ML-r²SCAN+rVV10 gives SrCa$_2$SiAsN$_5$ (No. 81) a predicted direct band gap of 3.33 eV.